In place of calculations or measurements, all entries below give a machine-learned model's estimate of what the named method would yield. Some random noise has been added.

For a system consisting of interstitial Cr next to interstitial Cr in diamond cubic Si (Fd-3m), the estimated HSE binding energy E_b (neutral defects, positive if bound) is 1.3 eV.
Using estimated HSE, we find that the incremental binding energy (separate cluster and interstitial minus the combined complex, all neutral) for the defect in diamond-cubic Ge (Fd-3m) made by adding the Mn interstitial to a vacancy decorated with two Mg on adjacent substitutional sites is 2.1 eV.
For reference, the estimated HSE association energy for neutral pair from neutral constituents (isolated defects minus complex) for Y on Si's site next to interstitial Cu in diamond cubic Si (Fd-3m) is 2.3 eV.
For a C substitutional on Ge neighboring a N substitutional on Ge in zinc-blende Si0.5Ge0.5 (ordered alloy), the estimated HSE complex binding energy (neutral pair from neutral constituents, energy released on pairing) is about 0.76 eV.
Using estimated HSE, we find that the stepwise interstitial binding energy for the complex formed when one Mn atom in an interstitial position joins a vacancy decorated with one C on adjacent substitutional sites in elemental silicon (Si) (remark: all defects neutral) is 4.1 eV.
Checked the estimated HSE binding energy (neutral pair from neutral constituents, positive = bound) for Re on Si's site next to interstitial Na in zinc-blende SiGe (F-43m, an ordered alloy) and got about 1.4 eV.
System: the ruthenium-sulfur pair (Ru_Si–S_Si) in zinc-blende Si₀.₅Ge₀.₅ (chemically ordered alloy); functional: estimated HSE; binding energy (positive if they attract) (between neutral defects): about 1.4 eV.
Entry for a dopant-vacancy complex of composition S2V in Si (remark: all defects neutral): estimated HSE total cluster binding energy = 5.55 eV.
With the estimated HSE functional, the neutral-interstitial binding energy for diamond-cubic Ge (Fd-3m) containing the Nb interstitial attached to the vacancy-dopant cluster Bi4V works out to about 0.75 eV.
With exchange and correlation described by estimated HSE, the complex binding energy (energy released on pairing) for neutral defects for a substitutional Pt impurity at the Ge site neighboring a S interstitial in zinc blende Si0.5Ge0.5 (F-43m, ordered arrangement of the alloy atoms) is about 0.3 eV.
Density functional theory with estimated HSE puts the interstitial trapping energy (energy before capture minus energy after, neutral charge states throughout) for the Pt_i defect added to a single Al4V defect in diamond-cubic Ge (Fd-3m, cubic) at 4.4 eV.
With estimated HSE, the binding energy Eb (neutral pair from neutral constituents, positive means attraction) for Ta_Ge-N_Ge in diamond-cubic Ge is about 2.4 eV.
For the complex binding energy (energy released on pairing) for neutral defects for a N–N defect pair (Nᵢ–N_{Si}) in zincblende Si₀.₅Ge₀.₅ (F4̄3m, an ordered alloy), the estimated HSE value is 1.5 eV.
Q: What is the estimated HSE overall cluster binding energy (all species neutral, positive when more stable than the fully separated parts) for a complex of one vacancy and three C and one Mg on adjoining lattice sites in α-germanium? A: 2.93 eV.
The complex binding energy for neutral defects (positive means attraction) for Ba on Si's site next to interstitial H in diamond cubic Si (Fd-3m), according to estimated HSE, is about 2.3 eV.
